crystal & symmetry & theory & cohesive energy with spin-orbit coupling [eV/atom] \\
\hline
Cs6K8Hf2Rh3F31 & Fm-3m & ML-r2SCAN & 4.32 \\
CrAl & Pnma & ML-r2SCAN & 3.63 \\
Ta2Au & #139 & ML-r2SCAN & 6.37 \\
Sc2Rh3Si4 & Cmce & ML-r2SCAN & 5.69 \\
KAsTeO6 & Pbam & ML-r2SCAN & 3.91 \\
B2TeSe2 & C2/c & ML-r2SCAN+rVV10 & 4.05 \\
Ba2Ir3NiSn4 & #115 & ML-r2SCAN & 4.43 \\
La6InSb & #123 & ML-r2SCAN & 4.03 \\
Li3AuI2 & #71 & ML-r2SCAN+rVV10 & 2.71 \\
CuAg3SbO2 & #14 & ML-r2SCAN+rVV10 & 3.60 \\
Mg2Fe14Pt6Au & #139 & ML-r2SCAN & 4.67 \\
FeCoPt4 & Cmmm & ML-r2SCAN & 5.19 \\
Y3Ta2C6 & #139 & ML-r2SCAN & 7.10 \\
Ir2Co3Ti & #194 & ML-r2SCAN & 5.54 \\
Te6O11I2 & #63 & ML-r2SCAN+rVV10 & 3.41 \\
In2BiSbBr12 & #139 & ML-r2SCAN+rVV10 & 2.36 \\
Mn3Mg4Ni & #47 & ML-r2SCAN & 2.67 \\
Y2Ag3Zn4Sn & P-4m2 & ML-r2SCAN & 2.83 \\
BaReSb & C2/m & ML-r2SCAN+rVV10 & 4.76 \\
Y3NiO & #63 & ML-r2SCAN & 5.32 \\
Ba6AgIn & #148 & ML-r2SCAN & 2.35 \\
MnPt(CN)6 & Fm-3m & ML-r2SCAN & 5.72 \\
KAuF4 & #140 & ML-r2SCAN & 3.29 \\
Nb3WRh4 & #123 & ML-r2SCAN & 6.37 \\